Machine-learning estimates, not calculations

Within estimated r2SCAN+rVV10, a P6<sub>3</sub>/mmc Be(0001)/Cmcm CaSO<sub>4</sub>(001) stack (remark: this method failed a lab check: work of separation) is found to have a work of separation of 0.38 J/m².

a Fd-3m LaRh<sub>2</sub>(111)/P2<sub>1</sub>/m HfSe<sub>3</sub>(001) stack was studied in estimated r2SCAN+rVV10 (remark: this method failed a lab check: work of separation), where its work of separation equals 1.89 J/m².

a Pm-3m ScAl<sub>3</sub>(100)/I-43m Li<sub>3</sub>NbO<sub>4</sub>(100) stack was studied in estimated r2SCAN+rVV10 (remark: this method failed a lab check: work of separation), where its work of separation equals 1.7 J/m².

a Cmcm InVO<sub>4</sub>(010)/P6<sub>3</sub>/mmc MoSe<sub>2</sub>(0001) stack was studied in estimated r2SCAN+rVV10, where its work of separation equals 0.41 J/m².

Within estimated r2SCAN+rVV10, a Cmcm TiSi<sub>2</sub>(010)/Pm-3n Nb<sub>3</sub>Au(100) stack is found to have a work of separation of 4.63 J/m².

a Pm-3m ScPd<sub>3</sub>(100)/Pnma PrScO<sub>3</sub>(001) stack was studied in estimated r2SCAN+rVV10 (remark: this method failed a lab check: work of separation), where its work of separation equals 1.8 J/m².

Within estimated r2SCAN+rVV10, an I-42m V<sub>3</sub>S(110)/P6<sub>3</sub>/mmc Mo<sub>2</sub>GaC(0001) stack is found to have a work of separation of 4.15 J/m².

Within estimated r2SCAN+rVV10, Zr(0001)/HfC(001) (remark: this method has passed no lab check, and failed one on pairs that react) is found to have a work of separation of 3.08 J/m².